{"formula": "Ag5SiO4", "sg": "P21/c", "xc": "ML-r²SCAN shifted to the HSE06 gap", "birefringence at long wavelengths": 0.11}
{"formula": "orthorhombic CaInO(BO₃)", "sg": "Ccc2, no. 37", "xc": "ML-r²SCAN shifted to the HSE06 gap", "birefringence at long wavelengths": 0.04}